Surrogate-model predictions

Compound & Symmetry & Case & Theory & Result \\
\hline
sinoite (disilicon dinitride oxide) & - & V$_{\mathrm{N}}$-Cl$_{\mathrm{N}}$ & ML-predicted HSE06 hybrid DFT & binding energy for neutral defects (isolated defects minus complex) 1.99 eV \\
HfSiO4 & I41/amd & As on Hf's site next to La on Hf's site & ML-predicted HSE06 hybrid DFT & binding energy for (As$_{\mathrm{Hf}}$–La$_{\mathrm{Hf}}$)$^{••}$ from As$_{\mathrm{Hf}}^{•}$ + La$_{\mathrm{Hf}}^{•}$ (isolated defects minus complex) 0.21 eV \\
2H-tungsten(IV) selenide & P6$_3$/mmc, #194 & Li$_{\mathrm{i}}$-C$_{\mathrm{Se}}$ & ML-predicted HSE06 hybrid DFT & binding energy for (C$_{\mathrm{Se}}$–Li$_{\mathrm{i}}$)$^{•}$ from C$_{\mathrm{Se}}^{×}$ + Li$_{\mathrm{i}}^{•}$ (isolated defects minus complex) 0.32 eV \\
boron nitride & F-43m, #216 & Ni$_{\mathrm{i}}$-Ga$_{\mathrm{B}}$ & ML-predicted HSE06 hybrid DFT & binding energy for (Ga$_{\mathrm{B}}$–Ni$_{\mathrm{i}}$)′ from Ga$_{\mathrm{B}}^{×}$ + Ni$_{\mathrm{i}}$′ (isolated defects minus complex) 1 eV \\
2H-MoS2 & P63/mmc & Hf on Mo's site next to interstitial Na & ML-HSE06 hybrid DFT & binding energy for neutral defects (isolated defects minus complex) 1.76 eV \\
wurtzite gallium(III) nitride & P6$_3$mc, #186 & Fe$_{\mathrm{i}}$-Lu$_{\mathrm{Ga}}$ & ML-predicted HSE06 hybrid DFT & binding energy for (Lu$_{\mathrm{Ga}}$–Fe$_{\mathrm{i}}$)$^{••}$ from Lu$_{\mathrm{Ga}}^{×}$ + Fe$_{\mathrm{i}}^{••}$ (isolated defects minus complex) 0.28 eV \\
InGaZnO4 & P2/m & Mn on Zn's site next to interstitial O, an ordered alloy & ML-HSE06 hybrid DFT & binding energy for (Mn$_{\mathrm{Zn}}$–O$_{\mathrm{i}}$)$^{••}$ from Mn$_{\mathrm{Zn}}^{•}$ + O$_{\mathrm{i}}^{•}$ (isolated defects minus complex) 0.18 eV \\
monoclinic gallia & - & C$_{\mathrm{i}}$-N$_{\mathrm{O}}$ & ML-predicted HSE06 hybrid DFT & binding energy for (N$_{\mathrm{O}}$–C$_{\mathrm{i}}$)$^{•••}$ from N$_{\mathrm{O}}^{•}$ + C$_{\mathrm{i}}^{••}$ (isolated defects minus complex) 0.34 eV \\
4H-carborundum & P6$_3$mc, #186 & N$_{\mathrm{i}}$-Cu$_{\mathrm{i}}$ & surrogate HSE06 hybrid DFT & binding energy for (Cu$_{\mathrm{i}}$–N$_{\mathrm{i}}$)$^{•}$ from Cu$_{\mathrm{i}}^{•}$ + N$_{\mathrm{i}}^{×}$ (isolated defects minus complex) 0.87 eV \\
monoclinic HfO2 & P21/c & Be on Hf's site next to F on O's site & surrogate HSE06 hybrid DFT & binding energy for (Be$_{\mathrm{Hf}}$–F$_{\mathrm{O}}$)$^{••}$ from Be$_{\mathrm{Hf}}^{•}$ + F$_{\mathrm{O}}^{•}$ (isolated defects minus complex) 0.37 eV \\
zinc-blende Si$_{0.5}$Ge$_{0.5}$ & - & O$_{\mathrm{i}}$-K$_{\mathrm{Ge}}$, ordered mixed crystal & ML-predicted HSE06 hybrid DFT & binding energy for (K$_{\mathrm{Ge}}$–O$_{\mathrm{i}}$)′ from K$_{\mathrm{Ge}}$′ + O$_{\mathrm{i}}^{×}$ (isolated defects minus complex) 0.99 eV \\
zinc-blende GaP & F-43m & Li on Ga's site next to a vacancy of Ga & ML-estimated HSE06 hybrid DFT & binding energy for (Li$_{\mathrm{Ga}}$–V$_{\mathrm{Ga}}$)$^{×}$ from Li$_{\mathrm{Ga}}^{×}$ + V$_{\mathrm{Ga}}^{×}$ (isolated defects minus complex) 1.35 eV \\
ZrSiO4 & I41/amd & C on O's site next to Zn on Si's site & surrogate HSE06 hybrid DFT & binding energy for (C$_{\mathrm{O}}$–Zn$_{\mathrm{Si}}$)$^{•}$ from C$_{\mathrm{O}}^{•••}$ + Zn$_{\mathrm{Si}}$′′ (isolated defects minus complex) 3.85 eV \\
diamond-cubic germanium & Fd-3m, #227 & Zn$_{\mathrm{Ge}}$-Sn$_{\mathrm{Ge}}$ & ML-HSE06 hybrid DFT & binding energy for neutral defects (isolated defects minus complex) 0.1 eV \\
ceria (cerium(IV) oxide) & - & Ga$_{\mathrm{Ce}}$-Be$_{\mathrm{Ce}}$ & ML-HSE06 hybrid DFT & binding energy for (Be$_{\mathrm{Ce}}$–Ga$_{\mathrm{Ce}}$)$^{×}$ from Be$_{\mathrm{Ce}}^{•}$ + Ga$_{\mathrm{Ce}}$′ (isolated defects minus complex) 0.95 eV \\
CuAu-I ordered In$_{0.5}$Ga$_{0.5}$As & P-4m2, #115 & Ta$_{\mathrm{Ga}}$-Sc$_{\mathrm{In}}$, ordered mixed crystal & ML-estimated HSE06 hybrid DFT & binding energy for (Sc$_{\mathrm{In}}$–Ta$_{\mathrm{Ga}}$)$^{••}$ from Sc$_{\mathrm{In}}^{×}$ + Ta$_{\mathrm{Ga}}^{••}$ (isolated defects minus complex) 0 eV \\
β-trisilicon tetranitride & - & V$_{\mathrm{N}}$-Sc$_{\mathrm{Si}}$ & surrogate HSE06 hybrid DFT & binding energy for n-type limit, E$_F$ = E$_c$ (isolated defects minus complex) -0.24 eV \\
cubic boron monoarsenide & F-43m, #216 & Li$_{\mathrm{B}}$-Be$_{\mathrm{B}}$ & estimated HSE06 hybrid DFT & binding energy for (Be$_{\mathrm{B}}$–Li$_{\mathrm{B}}$)′′ from Be$_{\mathrm{B}}$′ + Li$_{\mathrm{B}}$′ (isolated defects minus complex) -0.27 eV \\
cubic cadmium(II) telluride & - & F$_{\mathrm{i}}$-Cl$_{\mathrm{Te}}$ & ML-HSE06 hybrid DFT & binding energy for neutral defects (isolated defects minus complex) 1.99 eV \\
α-quartz silicon dioxide & - & Zr$_{\mathrm{Si}}$-As$_{\mathrm{O}}$ & estimated HSE06 hybrid DFT & binding energy for (As$_{\mathrm{O}}$–Zr$_{\mathrm{Si}}$)$^{×}$ from As$_{\mathrm{O}}^{×}$ + Zr$_{\mathrm{Si}}^{×}$ (isolated defects minus complex) 0.44 eV \\
anatase titania & I4$_1$/amd, #141 & N$_{\mathrm{O}}$-Be$_{\mathrm{Ti}}$ & ML-estimated HSE06 hybrid DFT & binding energy for E$_F$ = E$_v$ + E$_g$/2 (isolated defects minus complex) 2.8 eV \\
cubic Y2O3 & Ia-3 & B on Y's site next to Ge on Y's site & surrogate HSE06 hybrid DFT & binding energy for (B$_{\mathrm{Y}}$–Ge$_{\mathrm{Y}}$)′ from B$_{\mathrm{Y}}^{×}$ + Ge$_{\mathrm{Y}}$′ (isolated defects minus complex) 0.81 eV \\
ordered Hf$_{0.5}$Zr$_{0.5}$O$_2$ & Pc, #7 & Y$_{\mathrm{Zr}}$-Cd$_{\mathrm{Zr}}$, ordered mixed crystal & estimated HSE06 hybrid DFT & binding energy for (Cd$_{\mathrm{Zr}}$–Y$_{\mathrm{Zr}}$)$^{•}$ from Cd$_{\mathrm{Zr}}^{•}$ + Y$_{\mathrm{Zr}}^{×}$ (isolated defects minus complex) 0.66 eV \\
cubic scandium(III) oxide & Ia-3, #206 & Zn$_{\mathrm{Sc}}$-Cl$_{\mathrm{O}}$ & ML-predicted HSE06 hybrid DFT & binding energy for (Cl$_{\mathrm{O}}$–Zn$_{\mathrm{Sc}}$)′′ from Cl$_{\mathrm{O}}$′ + Zn$_{\mathrm{Sc}}$′ (isolated defects minus complex) 1.48 eV \\
corundum (aluminium oxide) & - & Si$_{\mathrm{Al}}$-Se$_{\mathrm{O}}$ & ML-HSE06 hybrid DFT & binding energy for (Se$_{\mathrm{O}}$–Si$_{\mathrm{Al}}$)′′ from Se$_{\mathrm{O}}^{×}$ + Si$_{\mathrm{Al}}$′′ (isolated defects minus complex) 1.12 eV \\
m-zirconium oxide & - & Fe$_{\mathrm{i}}$-Sr$_{\mathrm{Zr}}$ & surrogate HSE06 hybrid DFT & binding energy for neutral defects (isolated defects minus complex) 4.64 eV \\
hexagonal La2O3 & P-3m1 & C on La's site next to a vacancy of O & ML-HSE06 hybrid DFT & binding energy for (C$_{\mathrm{La}}$–V$_{\mathrm{O}}$)′′ from C$_{\mathrm{La}}$′′′ + V$_{\mathrm{O}}^{•}$ (isolated defects minus complex) 1.69 eV \\
fluorite calcium difluoride & - & Zr$_{\mathrm{Ca}}$-Al$_{\mathrm{Ca}}$ & ML-estimated HSE06 hybrid DFT & binding energy for (Al$_{\mathrm{Ca}}$–Zr$_{\mathrm{Ca}}$)$^{×}$ from Al$_{\mathrm{Ca}}^{×}$ + Zr$_{\mathrm{Ca}}^{×}$ (isolated defects minus complex) 0.75 eV \\
wurtzite aluminium nitride & - & In$_{\mathrm{Al}}$-C$_{\mathrm{N}}$ & ML-HSE06 hybrid DFT & binding energy for (C$_{\mathrm{N}}$–In$_{\mathrm{Al}}$)′ from C$_{\mathrm{N}}$′ + In$_{\mathrm{Al}}^{×}$ (isolated defects minus complex) 0.16 eV \\
zinc-blende ZnSe & F-43m, #216 & Mg$_{\mathrm{Zn}}$-C$_{\mathrm{Se}}$ & surrogate HSE06 hybrid DFT & binding energy for E$_F$ = E$_v$ + E$_g$/2 (isolated defects minus complex) 0.19 eV \\
zinc-blende indium(III) phosphide & - & Se$_{\mathrm{P}}$-Ga$_{\mathrm{P}}$ & estimated HSE06 hybrid DFT & binding energy for (Ga$_{\mathrm{P}}$–Se$_{\mathrm{P}}$)$^{•}$ from Ga$_{\mathrm{P}}^{×}$ + Se$_{\mathrm{P}}^{•}$ (isolated defects minus complex) 0.17 eV \\
rutile stannic oxide & P4$_2$/mnm, #136 & Mo$_{\mathrm{Sn}}$-As$_{\mathrm{Sn}}$ & ML-HSE06 hybrid DFT & binding energy for (As$_{\mathrm{Sn}}$–Mo$_{\mathrm{Sn}}$)$^{••}$ from As$_{\mathrm{Sn}}^{•}$ + Mo$_{\mathrm{Sn}}^{•}$ (isolated defects minus complex) -0.18 eV \\